Machine-learning estimates, not calculations

| compound | theory | remark | result |
|---|---|---|---|
| Sb(0001) on LaScO3(100) (orthorhombic perovskite structure) | ML-predicted r2SCAN+rVV10 | this method failed a lab check: a work of adhesion's change between two substrates | separation work 0.44 J m⁻² |
| film of P6_3/mmc Nb4AlC3 (0001) on I-43d Y2C3 (100) | ML-predicted r2SCAN+rVV10 | - | ideal work of separation (W_sep) 2.87 J m⁻² |
| I4/mmm La2BiO2(101) on Pm-3m TiIr3(100) | ML-predicted r2SCAN+rVV10 | - | ideal work of separation (W_sep) 2.5 J m⁻² |
| film of P2_12_12_1 ZnO2H2 (010) on P3_121 GaPO4 (0001) | ML-predicted r2SCAN+rVV10 | - | ideal work of separation (W_sep) 2.23 J m⁻² |
| film of Pm-3m Ti3AlN (110) on F-43m AlAs (100) | ML-predicted r2SCAN+rVV10 | this method failed a lab check: work of separation | ideal work of separation (W_sep) 3.34 J m⁻² |
| BaSO4 (100)–Y (0001) interface | ML-predicted r2SCAN+rVV10 | this method failed a lab check: a work of adhesion's change between two substrates | separation work 1.17 J m⁻² |
| film of P-6m2 ZrTe (11-20) on Pm-3m TaIr3 (100) | ML-predicted r2SCAN+rVV10 | - | ideal work of separation (W_sep) 3.39 J m⁻² |
| film of P6_3/mmc AlTi4N3 (0001) on I-42m Zr3GeO8 (001) | ML-predicted r2SCAN+rVV10 | this method failed a lab check: work of separation | ideal work of separation (W_sep) 4.24 J m⁻² |